Estimates only: a machine-learned model predicted what each named method would give, and no value below is a calculation or measurement. Some random noise has been added.

For reference, the estimated r2SCAN segregation energy (minimum dopant energy over interface sites minus its energy within the semiconductor) for B occupying one Si site at the plane of contact between Zr3Au (relaxed from COD 1510331) and Si(110) (remark: an idealized interface) is about -0.5 eV.
According to estimated r2SCAN, the best-site segregation energy for one Be atom in place of a host Ge atom at the interface between Y and Ge(001) (remark: an idealized interface) equals -1.42 eV.
With estimated r2SCAN, the interface segregation energy (referenced to the dopant inside the semiconductor, negative if the best interface site attracts it) for the Ni3Si/SiGe(001) interface with the C_Si substitutional defect (remark: an idealized interface) is about -0.6 eV.
At the estimated r2SCAN level, the segregation energy (final minus initial energy as the dopant leaves the semiconductor interior for the best interface site) for an extra Sc atom between lattice sites at the plane of contact between amorphous Ba0.8La0.2O1.1 and Si(001) (remark: an idealized interface; a learned potential made the glass) is -1.7 eV.
Checked the estimated HSE06 defect-pair binding energy (all species neutral, positive for attraction) for H at an interstitial site directly beside Sb at a site normally held by Ge in SiGe, ordered as zinc blende (the real alloy is random) and got about 0.4 eV.
The relaxed separation energy per unit area that estimated r2SCAN+rVV10 assigns to Ga(010) bonded to ZrO2(110) (polar orthorhombic hafnia structure) with 1.1e15 B atoms per square centimetre in between (remark: this method failed a lab check: a work of adhesion's change between two substrates) is about 1.4 J/m2.
The short answer is that the estimated HSE06 association energy (energy released on pairing, with all species neutral) for In2O3 with Zr on the In sublattice sitting right next to one Al atom in an interstitial position is -1.2 eV.
With exchange and correlation described by estimated HSE06, the cumulative binding energy for a monovacancy with one Al and two In substituted in its first shell in germanium (remark: all defects neutral) is 2.37 eV.
[estimated HSE06] The complex binding energy (sum of the two neutral formation energies minus that of the neutral pair) for the Mg_Ge substitutional defect adjacent to the Sr_Si substitutional defect in SiGe (F-43m) is about 2.8 eV.
In estimated HSE06, the binding energy associated with a single Be atom replacing Ge in the first coordination shell of Sc substituting for Ge in SiGe (remark: all defects neutral) is 1.0 eV.
The predicted best-site segregation energy (interface minus semiconductor interior) for Fe at an interstitial site located at the SiGe(110)/Nb3Au2 boundary (remark: an idealized interface), using estimated r2SCAN, is -2.8 eV.
We report the estimated r2SCAN work of separation (relaxed separated slabs minus the joined interface, per unit area, with the impurity on its preferred side) for Co(0001) on ScPO4(100) (zircon structure) with Cl at 1/3 monolayer coverage between them (remark: not checked against measurements) as about 0.1 J/m².
Estimated r2SCAN predicts the interfacial dopant segregation energy for an interstitial Al atom at the plane of contact between In and Si(110) (remark: an idealized interface) to be about -2.2 eV.
The table lists the estimated HSE06 neutral-pair binding energy for Si3N4 (P63/m) with the Ag interstitial sitting right next to Ta substituting for Si as 0.66 eV.
If you need the interface segregation energy (referenced to the dopant inside the semiconductor, negative if the best interface site attracts it) for a single Sn atom replacing Ge located at the Ge(111)/Nb5Si3 boundary (remark: an idealized interface), estimated r2SCAN gives about -0.3 eV.
